These calculated values have been blurred a little, so none is exact

Formula & Symmetry & Case & Theory & Remark & Result \\
\hline
θ-Al$_{2}$O$_{3}$ & - & $\mathrm{N_{O}}$–$\mathrm{Hf_{Al}}$ & approximate HSE06 & - & binding energy (positive if they attract) (Hf_Al(0) + N_O(-1) → Hf_Al–N_O(-1)) 0.04 eV \\
monoclinic Ga$_{2}$O$_{3}$ & - & $\mathrm{Zr_{Ga}}$–$\mathrm{Be_{Ga}}$ & approximate HSE06 & - & transition level above valence band (+1/0) 0.53 eV \\
monoclinic ZrO$_{2}$ & - & $\mathrm{La_{Zr}}$–$\mathrm{Cl_{O}}$ & approximate HSE06 & - & binding energy (positive if they attract) (Fermi level at the conduction band's bottom) 0.78 eV \\
AlAs & F-43m & O migration by the interstitial mechanism, zinc-blende, charge 0 & approximate r2SCAN & The program warned of excitonic_instability at the lowest form or on the highest hop, so an electronic state may not be the lowest & migration barrier (in all three dimensions) 1.36 eV \\
cubic BAs & F-43m & vacancy of As next to interstitial H & approximate HSE06 & v_As–H_i can rearrange into a lower defect; v_As(+1) can rearrange into a lower defect & binding energy (positive if they attract) (v_As(+1) + H_i(0) → v_As–H_i(+1)) 3.26 eV \\
AlN & P6$_{3}$mc, no. 186 & diffusion of aluminum-site tin via aluminum vacancies, wurtzite, q = -2 & approximate r2SCAN & - & migration barrier (within the (0 0 1) plane) 2.68 eV \\
Ge-I & - & $\mathrm{Va_{Ge}}$–$\mathrm{Ga_{Ge}}$ & approximate HSE06 & - & transition level above valence band (-1/-2) 0.83 eV \\
wurtzite ZnO & P6$_{3}$mc, no. 186 & $\mathrm{Va_{Zn}}$ & approximate HSE06 & - & transition level below conduction band (-1/-2) 1.51 eV \\
ferroelectric orthorhombic HfO$_{2}$ & - & $\mathrm{Ta_{Hf}}$–$\mathrm{Al_{Hf}}$ & approximate HSE06 & - & transition level above valence band (-1/-2) 5.44 eV \\
4H-SiC & - & $\mathrm{Ti_{Si}}$–$\mathrm{Si_{C}}$ & approximate HSE06 & - & transition level above valence band (+1/0) 0.99 eV \\
Pt & Fm-3m, no. 225 & diffusion of platinum-site zirconium via platinum vacancies, fcc & approximate r2SCAN & - & migration barrier (in all three dimensions) 1.85 eV \\
rock-salt MgO & - & $\mathrm{Ti_{Mg}}$–$\mathrm{B_{Mg}}$ & approximate HSE06 & B_Mg–Ti_Mg can rearrange into a lower defect & transition level above valence band (+1/0) 5.62 eV \\
YF$_{3}$ & Pnma, no. 62 & diffusion of interstitial tin, orthorhombic, q = +4 & approximate r2SCAN & - & migration barrier (along [0 1 0]) 1.61 eV \\
α-quartz SiO2 & P3221 & F on O's site next to F on O's site & approximate HSE06 & - & transition level above valence band (+2/0) 3.04 eV \\
zinc-blende GaAs & - & $\mathrm{Si_{As}}$–$\mathrm{Cu_{Ga}}$ & approximate HSE06 & Cu_Ga–Si_As can rearrange into a lower defect & transition level above valence band (-1/-2) 0.28 eV \\
2H-MoS$_{2}$ & - & $\mathrm{Va_{Mo}}$–$\mathrm{O_{S}}$ & approximate HSE06 & - & binding energy (positive if they attract) (Fermi level at mid-gap) 0.37 eV \\
cubic ZnTe & - & $\mathrm{Va_{Zn}}$–$\mathrm{N_{Te}}$ & approximate HSE06 & N_Te–v_Zn can rearrange into a lower defect & transition level above valence band (-2/-3) 1.59 eV \\
cubic diamond (C) & - & $\mathrm{H_{i}}$–$\mathrm{Va_{C}}$ & approximate HSE06 & - & binding energy (positive if they attract) (Fermi level at the valence band's top) 4.04 eV \\
cubic Y$_{2}$O$_{3}$ & Ia-3, no. 206 & $\mathrm{H_{i}}$–$\mathrm{Zr_{Y}}$ & approximate HSE06 & - & transition level above valence band (0/-1) 4.93 eV \\
Mo & Im-3m, no. 229 & diffusion of molybdenum-site platinum via molybdenum vacancies, bcc & approximate r2SCAN & - & migration barrier (in all three dimensions) 1.29 eV \\
wurtzite GaN & P63mc & F on N's site next to Fe on Ga's site & approximate HSE06 & - & binding energy (positive if they attract) (F_N(+2) + Fe_Ga(-1) → F_N–Fe_Ga(+1)) 1.59 eV \\
bixbyite In2O3 & Ia-3 & C on O's site next to W on In's site & approximate HSE06 & the host may rearrange around C_O–W_In(+8); C_O–W_In(+8) may not be converged; C_O–W_In(+7) has rearranged away from the named sites; the host may rearrange around C_O–W_In(+7); C_O–W_In(+7) may not be converged; a level of C_O–W_In may be missing & transition level above valence band (+8/+7) 0.24 eV \\
BeO & P6$_{3}$mc, no. 186 & diffusion of beryllium-site gallium via beryllium vacancies, wurtzite, q = -1 & approximate HSE06 & - & migration barrier (within the (0 0 1) plane) 1.82 eV \\
HfZrO$_{4}$ & Pc, no. 7 & $\mathrm{N_{O}}$–$\mathrm{N_{O}}$, an ordered alloy & approximate HSE06 & N_O–N_O(+4) may not be converged & binding energy (positive if they attract) (N_O(+2) + N_O(+2) → N_O–N_O(+4)) 2.99 eV \\